A fitted model's guesses for possibly hypothetical materials

ML-HSE06 run on Co3(AuO3)2 (Pnnm) finished: electronic permittivity = 7.0